Neural-network predictions for real and hypothetical materials.

monoclinic Al5 Cu5 O12 Si1 (space group #6) by ML-hybrid DFT (HSE06) => optical permittivity ε_opt 3.88
CaTi2O4-type magnesium aluminate, Y incorporated on the Mg sublattice (Y_{Mg}), at the defect's most favorable μ limit by ML-r2SCAN with HSE06 band edges (remark: further charges may be stable) => defect formation enthalpy with the Fermi energy at midgap 0.34 eV
amorphous Ti61Hf25Sr14 oxide by ML-r2SCAN with HSE06's shift (remark: a learned potential made the glass; this method failed a lab check) => predicted optical band gap Eg from the Tauc plot 4.24 eV
amorphous Ti34Hf34Si32 oxide by ML-r2SCAN+rVV10 (remark: a learned potential made the glass) => ΔEf -3.31 eV/atom